F6GeKLi (space group P312, no. 149)
functional: ML-r²SCAN shifted to the HSE06 gap
direct optical absorption onset E_onset at 1 μm⁻¹: 9.17 eV

CoH6IrZr (space group P-1, no. 2)
functional: ML-r²SCAN shifted to the HSE06 gap
direct optical absorption onset E_onset at 1 μm⁻¹: 1.96 eV

As2FrGdO7 (space group P2_1/c, no. 14)
functional: ML-r²SCAN shifted to the HSE06 gap
direct optical absorption onset E_onset at 1 μm⁻¹: 6.10 eV

Al4CuFeS8 (space group F-43m, no. 216)
functional: ML-r²SCAN shifted to the HSE06 gap
direct optical absorption onset E_onset at 1 μm⁻¹: 1.76 eV

F6KRbZr (space group P-31c, no. 163)
functional: ML-r²SCAN shifted to the HSE06 gap
direct optical absorption onset E_onset at 1 μm⁻¹: 9.23 eV

CoF8Tl3 (space group I-42m, no. 121)
functional: ML-r²SCAN+U shifted to the HSE06 gap
direct optical absorption onset E_onset at 1 μm⁻¹: 2.14 eV

LaO5PSe (space group P-1, no. 2)
functional: ML-r²SCAN shifted to the HSE06 gap
direct optical absorption onset E_onset at 1 μm⁻¹: 5.62 eV

CaO7V3 (space group Pnma, no. 62)
functional: ML-r²SCAN+U shifted to the HSE06 gap
direct optical absorption onset E_onset at 1 μm⁻¹: 3.99 eV

BiCsO5Y2 (space group Immm, no. 71)
functional: ML-r²SCAN shifted to the HSE06 gap
direct optical absorption onset E_onset at 1 μm⁻¹: 3.82 eV

Ba3Mo2O9Sb (space group P-3m1, no. 164)
functional: ML-r²SCAN+U shifted to the HSE06 gap
direct optical absorption onset E_onset at 1 μm⁻¹: 1.25 eV

AgGeInS4 (space group I-4, no. 82)
functional: ML-r²SCAN shifted to the HSE06 gap + SOC
direct optical absorption onset E_onset at 1 μm⁻¹: 2.64 eV

AgPu2Rb3Se6 (space group C2/m, no. 12)
functional: ML-r²SCAN+rVV10 shifted to the HSE06 gap
direct optical absorption onset E_onset at 1 μm⁻¹: 0.83 eV

Au2S3Sn (space group Pnnm, no. 58)
functional: ML-r²SCAN+rVV10 shifted to the HSE06 gap
direct optical absorption onset E_onset at 1 μm⁻¹: 1.89 eV

Cl6KLi2Ru (space group P-3m1, no. 164)
functional: ML-r²SCAN+rVV10 shifted to the HSE06 gap
direct optical absorption onset E_onset at 1 μm⁻¹: 2.21 eV

C6H2K2B2O4 (space group Pnma)
functional: ML-r²SCAN+rVV10 shifted to the HSE06 gap
direct optical absorption onset E_onset at 1 μm⁻¹: 4.32 eV

Al2InO6Sc (space group Pna2_1, no. 33)
functional: ML-r²SCAN+rVV10 shifted to the HSE06 gap
direct optical absorption onset E_onset at 1 μm⁻¹: 5.36 eV